compound	space group	method	result
AgV(AsO₄)₂	C2/m	ML-r2SCAN+U and HSE06	ionic contribution to the dielectric constant 11
PbLaY₃Ge₃O₁₃	P6₃	ML-r2SCAN	estimated fundamental gap including spin–orbit effects 4.0 eV